# Surrogate-model predictions (not first-principles results)

CScSeZr (P-3m1) / ML-r2SCAN meta-GGA / electrical resistivity times electron mean free path (ρ·λ) for transport along the best axis 21.4 ×10⁻¹⁶ Ω m²
Ga3Cu4Zn2 (C2/m) / ML-r2SCAN meta-GGA / electrical resistivity times electron mean free path (ρ·λ) for transport along the best axis 8.6 ×10⁻¹⁶ Ω m²